Estimated by a model fitted to DFT

## Mo(110) (Im-3m)/LaB6(111) (Pm-3m) stack
estimated r²SCAN+rVV10 results
ideal work of separation: 3.51 J m-2